Estimates, from a fitted model

Columns: ML-estimated average atomic volume [Å³]; ML-estimated enthalpy of formation [eV/at.]
KScUO6 [P2_1/c, #14] is 14.50 -3.1
AmTaO4 is 12.61 -3.4
Zn2PuAu2 [I4/mmm] is 19.30 -0.49
Re0.3U0.7B4 is 9.45 -0.48
Tb2UIClO8 is 16.50 -2.8
Ir0.94Th0.06HTi4Se4 is 16.67 -1.1
USGa5 is 19.30 -0.52
ThCd1.97Pt0.03 is 25.3 -0.26
Li3U3Si2O13 is 12.77 -3.2
UPAu is 20.1 -0.75
LiUSi2PS5 is 20.9 -1.1
UAs12Os4 is 17.90 -0.38
Cs2U2S16Se3 is 27.5 -0.74
K5U3Br4N3O29 is 16.20 -1.3
Li2U2SiO8F2 is 13.76 -3.2
TbUS is 22.9 -1.3
Pu5Mn3 is 20.1 -0.18
Cs2UBr4O4 is 29.8 -2.0
NpV2 is 17.21 -0.02
Na3YbU3O12 [R3c, #161] is 13.90 -3.1
P0.02Th1.98S3 is 23.5 -2.2
MgH6C2U2O6 is 10.33 -1.7
ThP2Ru3 is 15.75 -0.9
UYCo2O5 is 12.21 -2.7